Machine-learning estimates, not calculations

compound & case & method & remark & location of ε(-1/-3) above the valence band edge [eV] \\
\hline
monoclinic HfO2 & Cd_Hf-In_Hf complex & ML-HSE06 & shallow levels aren't counted & 1.55 \\